Estimates from a network trained on simulations for known or invented materials (not calculations):

According to ML-r2SCAN, a (001)-oriented surface of AgAlP₂S₆ (C2) has a surface energy of 0.07 J m⁻². At the ML-r2SCAN on a learned potential's paths level, Cd diffusing interstitially in AgBiCd₂S₄ (Cmmm) (path: the easiest) shows a migration barrier of 0.34 eV. At the ML-r2SCAN+rVV10 level, a film of Rh (111) on M′-fergusonite-structured YTaO₄ (1̄11) (remark: this method failed a lab check) shows an ideal work of separation of 1.25 J m⁻². At the ML-r2SCAN level, a-Fe₇₄B₁₉W₇ (remark: a learned potential made the glass) shows a mass density of 8.58 g cm⁻³.